Note: every value here is a machine-learned estimate of the named method's result; none was calculated or measured. Some random noise has been added.

The ML-estimated HSE06 value of the binding energy (positive if they attract) (between neutral defects) for the complex formed by a Ni-on-Si substitution and a Ni-on-Si substitution (Ni_Si–Ni_Si) in zinc-blende SiGe (F-43m, ordered alloy) is 0.3 eV.
The short answer is that the ML-estimated r²SCAN+rVV10 impurity-modified work of separation for an overlayer of Ti(0001) on niobium monoxide-structured NbO(110) with 5.3e14 atoms/cm² of Ti at the buried interface (remark: this method has passed no lab check, and failed one on pairs that react) is 4.9 J m-2.
ML-estimated r²SCAN+rVV10 predicts the relaxed separation work for Bi(0001)/rock salt-structured VC(001) with 3.9 atoms of C per square nanometre between film and substrate (remark: this method has passed no lab check, and failed one on pairs that react) to be 0.5 J m-2.
The ML-estimated r2SCAN dopant segregation energy (positive if the dopant prefers the semiconductor interior to every interface site) for the Mo$_3$Ge/Si(110) heterointerface hosting a substitutional Sb atom (remark: an idealized interface) is about -0.97 eV.
For reference, the ML-estimated r2SCAN solute segregation energy (energy with the dopant at its preferred interface site less that with it in the semiconductor) for the Ta interstitial at the plane of contact between Ru and Ge(001) (remark: an idealized interface) is -2.9 eV.
Question: For Co at an interstitial site at the interface of NiGa on SiGe(001) (remark: an idealized interface), what is the segregation energy (negative when the best interface site is more stable than a site inside the semiconductor) in ML-estimated r2SCAN? Answer: about -2.1 eV.
The ML-estimated HSE06 number for the Eb (energy released on pairing) for neutral defects of In on Ge's site next to interstitial Zn in zinc-blende SiGe (F-43m, an ordered alloy) is 1.5 eV.
For the incremental binding energy (separate cluster and interstitial minus the combined complex, all neutral) for one N atom in an interstitial position added to the S4V cluster in silicon-I, the ML-estimated HSE06 value is about -1.2 eV.
The predicted binding energy E$_{b}$ (neutral pair from neutral constituents, > 0 is attractive) for Pt on Ce's site next to Te on O's site in ceria (CeO2) (Fm-3m), using ML-estimated HSE06, is 4.8 eV.
Next is the SiBiV complex in Ge, where ML-estimated HSE06 puts the total association energy (energy released when the vacancy and all dopants come together, all species neutral) at about 2.0 eV.
For a system consisting of N-terminated TaN(11$\bar{2}$1) (ε-TaN type) coated with W(110), with an amount of C equivalent to 1/3 ML at the boundary (remark: this method has passed no lab check, and failed one on pairs that react), the ML-estimated r²SCAN+rVV10 relaxed work of separation (cost per unit area of detaching the film, with the impurity on the more favourable face) is about 3.3 J m-2.
System: an As atom occupying an O lattice site paired with a Mo atom occupying a Si lattice site in HfSiO$_4$ (hafnium silicate) (No. 141); functional: ML-estimated HSE06; pairing energy (positive = bound) for neutral defects: 2.3 eV.
In ML-estimated HSE06, the binding energy (positive if they attract) (between neutral defects) associated with the Y-Al pair (Y_Ge–Al_i) in diamond-cubic Ge is 3.55 eV.
